Q: What does ML-DFT-r2SCAN give for SrZnGeO4 (P3)?
A: The static k value is 9.9.

Q: What does ML-DFT-r2SCAN give for Mg3ScN3 (P1, No. 1)?
A: The static k value is 17.6.

Task: estimate the ML-DFT-r2SCAN result for CaCePa2O8 (I-4m2, No. 119).
Answer: static k value 29.5

Q: What does ML-DFT-r2SCAN give for C12H15NOS (P-1, No. 2)?
A: The static k value is 3.84.

Task: estimate the ML-r2SCAN and r2SCAN+rVV10 result for RbCoRhS3 (P21/m, No. 11).
Answer: static k value 10.7

Task: estimate the ML-DFT-r2SCAN result for ZnScInSe4 (Imma, No. 74).
Answer: static k value 16.6

Q: What does ML-DFT-r2SCAN give for CsBiSiO4 (P21/m, No. 11)?
A: The static k value is 11.0.

Task: estimate the ML-r2SCAN and HSE06 result for Sr3Ti2Zn2In2O12 (P-1, No. 2).
Answer: static k value 19.6